Properties predicted by machine learning for real and hypothetical materials (not calculations).

At the ML-r2SCAN+rVV10 level, Fe2RuO7 [P21/c] shows a lead of parallel spins over the best other order of -142 meV per magnetic atom. At the ML-DFT-r2SCAN level, VP2 (vanadium diphosphide) [Fd-3m, no. 227] shows a lead of parallel spins over the best other order of -1 meV per magnetic atom. According to ML-r2SCAN+U+rVV10, GeNi2O14Re2S [P-31c, no. 163] has a lead of parallel spins over the best other order of -3 meV per magnetic atom. According to ML-DFT-PBEsol, Ti3Mn3N [Fd-3m] has a lead of parallel spins over the best other order of 4 meV per magnetic atom.